At the ML-r²SCAN level, Cr in Cu at 750 K shows a segregation free energy at grain boundaries (ΔF_seg) of -0.30 eV. At the ML-r²SCAN level, Ta in Ni at 700 K shows a segregation free energy at grain boundaries (ΔF_seg) of -0.51 eV. At the ML-r²SCAN level, Rh solute in Ta at 550 K shows a segregation free energy at grain boundaries (ΔF_seg) of -0.61 eV. According to ML-r²SCAN, Hf solute in Ni at 750 K has a segregation free energy at grain boundaries (ΔF_seg) of -0.88 eV. According to ML-r²SCAN, Au in Ru at 600 K has a segregation free energy at grain boundaries (ΔF_seg) of -0.70 eV. At the ML-r²SCAN level, Re in Ti at 900 K shows a segregation free energy at grain boundaries (ΔF_seg) of -0.44 eV. According to ML-r²SCAN, Hg in Ru at 400 K has a segregation free energy at grain boundaries (ΔF_seg) of -0.92 eV. According to ML-r²SCAN, Zr solute in Au at 700 K has a segregation free energy at grain boundaries (ΔF_seg) of -0.19 eV. At the ML-r²SCAN level, W in Pt at 450 K shows a segregation free energy at grain boundaries (ΔF_seg) of -0.05 eV. According to ML-r²SCAN, Co in hcp Co at 450 K has a segregation free energy at grain boundaries (ΔF_seg) of -0.10 eV. At the ML-r²SCAN level, V solute in Ru at 600 K shows a segregation free energy at grain boundaries (ΔF_seg) of -0.18 eV. At the ML-r²SCAN level, Ir solute in Ni at 700 K shows a segregation free energy at grain boundaries (ΔF_seg) of -0.21 eV. At the ML-r²SCAN level, Hg in Cu at 500 K shows a segregation free energy at grain boundaries (ΔF_seg) of -0.54 eV. According to ML-r²SCAN, P solute in Mo at 900 K has a segregation free energy at grain boundaries (ΔF_seg) of -1.75 eV. At the ML-r²SCAN level, Ta solute in W at 400 K shows a segregation free energy at grain boundaries (ΔF_seg) of -0.27 eV. According to ML-r²SCAN, F solute in Ag at 600 K has a segregation free energy at grain boundaries (ΔF_seg) of -0.61 eV.